These calculated values have been blurred a little, so none is exact

* alpha-Al2O3, carbon-for-oxygen substitution adjacent to a zinc-for-aluminum substitution (C_O–Zn_Al): approximate HSE06 binding energy (neutral defects, energy released on pairing) 2.67 eV
* ZrSiO4 (space group I41/amd), La on Zr's site next to La on Zr's site: approximate HSE06 binding energy (La_Zr^{1+} + La_Zr^{1+} ⇌ (La_Zr-La_Zr)^{2+}, energy released on pairing) 0.2 eV
* baddeleyite (ZrO2), silicon-for-zirconium substitution adjacent to the fluorine interstitial (Si_Zr–F_i): approximate HSE06 (remark: the host may rearrange around Si_Zr–F_i(0); Si_Zr–F_i can rearrange into a lower defect) ε(0/1-) − Ev 0.97 eV
* α-quartz SiO2, carbon-for-oxygen substitution adjacent to a carbon-for-oxygen substitution (C_O–C_O): approximate HSE06 (remark: the host may rearrange around C_O–C_O(+2)) ε(2+/0) − Ev 2.09 eV
* 4H-SiC (space group P63mc), P on C's site next to a vacancy of C: approximate HSE06 binding energy (P_C^{1+} + V_C^{2-} ⇌ (P_C-V_C)^{1-}, energy released on pairing) 2.22 eV
* zincite (ZnO), silicon-for-zinc substitution adjacent to the hydrogen interstitial (Si_Zn–H_i): approximate HSE06 binding energy (Si_Zn^{2+} + H_i^{1+} ⇌ (Si_Zn-H_i)^{3+}, energy released on pairing) -1.03 eV
* hexagonal TaN (space group No. 187), diffusion of the Sn_Ta-V_Ta complex, WC-type: approximate r2SCAN migration barrier at least along [0 0 1] 4.04 eV
* hexagonal GaN (space group No. 186), diffusion of the Sc_Ga-V_Ga complex, wurtzite, 3- charge state: approximate r2SCAN migration energy in the (0 0 1) plane 2.01 eV
* β-Ga2O3 (space group No. 12), magnesium-for-gallium substitution adjacent to a silicon-for-gallium substitution (Mg_Ga–Si_Ga): approximate HSE06 binding energy (Mg_Ga^{1-} + Si_Ga^{1+} ⇌ (Mg_Ga-Si_Ga)^{0}, energy released on pairing) 0.57 eV
* orthorhombic HfO2 (space group No. 29), carbon-for-oxygen substitution adjacent to a magnesium-for-hafnium substitution (C_O–Mg_Hf): approximate HSE06 (remark: C_O–Mg_Hf(-2) has rearranged away from the named sites; the host may rearrange around C_O–Mg_Hf(-2)) binding energy (C_O^{0} + Mg_Hf^{2-} ⇌ (C_O-Mg_Hf)^{2-}, energy released on pairing) 0.06 eV
* rock-salt MgO, gallium-for-magnesium substitution adjacent to a scandium-for-magnesium substitution (Ga_Mg–Sc_Mg): approximate HSE06 ε(2+/0) − Ev 5.02 eV
* 2H-AlN, sulfur-for-nitrogen substitution adjacent to an yttrium-for-aluminum substitution (S_N–Y_Al): approximate HSE06 binding energy (S_N^{1+} + Y_Al^{0} ⇌ (S_N-Y_Al)^{1+}, energy released on pairing) -0.28 eV
* cubic GaAs, magnesium-for-gallium substitution adjacent to a vacancy on the gallium sublattice (Mg_Ga–V_Ga): approximate HSE06 (remark: Mg_Ga–v_Ga can rearrange into a lower defect; v_Ga can rearrange into a lower defect) binding energy (Mg_Ga^{1-} + V_Ga^{3-} ⇌ (Mg_Ga-V_Ga)^{4-}, energy released on pairing) -0.88 eV
* zinc-blende GaP (space group F-43m), N on P's site next to a vacancy of P: approximate HSE06 (remark: N_P–v_P can rearrange into a lower defect; v_P can rearrange into a lower defect) binding energy (N_P^{0} + V_P^{3+} ⇌ (N_P-V_P)^{3+}, energy released on pairing) 0.16 eV
* bixbyite In2O3, carbon-for-oxygen substitution adjacent to the hydrogen interstitial (C_O–H_i): approximate HSE06 binding energy (C_O^{2+} + H_i^{1+} + 4 e⁻ ⇌ (C_O-H_i)^{1-}, energy released on pairing) 0.99 eV
* 2H-MoS2 (space group P63/mmc), vacancy of Mo next to interstitial H: approximate HSE06 (remark: v_Mo–H_i(-3) may not be converged) ε(2-/3-) − Ev 1.59 eV
* InGaAs2 (space group P-4m2), Sb migration by the interstitial mechanism, ordered zinc-blende, charge +1: approximate HSE06 (remark: The search reached its limit of time before it had tried every likely hop, so a lower path is likelier than usual) migration barrier height along [1 0 0] 1.26 eV
* HfSiO4 (space group I41/amd), Ag migration by the interstitial mechanism, zircon-type, charge +1: approximate r2SCAN migration barrier height along [0 0 1] 0.25 eV
* zinc-blende AlAs, silicon-for-aluminum substitution adjacent to a tellurium-for-arsenic substitution (Si_Al–Te_As): approximate HSE06 binding energy (neutral defects, energy released on pairing) 0.92 eV
* β-Si3N4 (space group P63/m), C on Si's site next to O on N's site: approximate HSE06 (remark: the host may rearrange around O_N(0)) binding energy (neutral defects, energy released on pairing) 2.74 eV
* cubic CaF2 (space group No. 225), vanadium interstitial migration, fluorite-type, 3+ charge state, unpaired electrons: 2: approximate r2SCAN (remark: r2SCAN's barrier changed by -0.44 eV from the smaller supercell to the larger, so it may not be converged in the cell's size) E_mig for 3D diffusion 2.13 eV
* bromellite (BeO), beryllium divacancy (V_Be–V_Be): approximate HSE06 (remark: v_Be–v_Be(-4) may not be converged; v_Be–v_Be can rearrange into a lower defect) binding energy (V_Be^{2-} + V_Be^{2-} ⇌ (V_Be-V_Be)^{4-}, energy released on pairing) -2.24 eV
* trigonal GeO2 (space group No. 152), manganese interstitial migration, α-quartz, 2+ charge state, unpaired electrons: 5: approximate r2SCAN migration barrier height along [0 0 1] 0.38 eV
* diamond cubic Si (space group Fd-3m), Te on Si's site next to Zn on Si's site: approximate HSE06 binding energy (neutral defects, energy released on pairing) 3.23 eV